Task: estimate the ML-r²SCAN with HSE06 band edges result for the point defect Mg_Ga in InGa7As8 (F-43m) (remark: further charges may be stable).
Answer: trap level E_t − E_v (0/-) 0.03 eV